Estimates, from a fitted model

> what's the room-temperature ML-estimated Young modulus of Ba₀.₉₂Ni₄Sb₆.₂₈Sn₅.₇₂ (Im3̄, no. 204)?
130 GPa
> what's the room-temperature ML-estimated Young modulus of ZrSi₀.₀₈₇C₀.₇₈₃?
330 GPa
> what's the room-temperature ML-estimated Young modulus of Al₂NbB₄?
330 GPa
> what's the room-temperature ML-estimated Young modulus of La₅Rh₆B₂?
80 GPa